# Values estimated by a neural network for possibly hypothetical materials (not calculations)

Compound & Space group & Theory & Hole effective mass [m_0] \\
\hline
Na2ZnSbH & C2221, orthorhombic & ML-r2SCAN & 0.54 \\
Ni2FeBiS5 & Pnma, orthorhombic & ML-r²SCAN+rVV10 & 2.02 \\
sodium pentafluorotellurate(IV) & Cc, monoclinic & ML-r2SCAN & 7.8 \\
ordered Rb0.5Li0.5HgCl3 & R-3, rhombohedral & ML-r²SCAN+rVV10 & 4.5 \\
AlIn5H16C25O4F2 & P-1, triclinic & ML-r²SCAN+rVV10 & 2.84 \\
Rb2LaYS4 & P2/m & ML-r²SCAN+rVV10 & 1.14 \\
K4Ni5(VO4)2(V2O7)2 & P21/c, monoclinic & ML-r²SCAN+U & 11.9 \\
Ra2ZnN2 & I4/mmm & ML-r2SCAN & 0.88 \\